crystal; space group; functional; plasma energy ħω_p (r2SCAN) [eV]
orthorhombic RuSb2Te; Immm, orthorhombic; ML-r2SCAN; 0.66